crystal	symmetry	case	functional	formation energy E_f [eV]
Sc2Ca2Ni	I4/mmm	neutral Sc vacancy, Sc-rich	ML-r²SCAN	1.49
Mg3Ga3VSi2O14	P321	neutral O vacancy, O-rich	ML-r²SCAN	3.85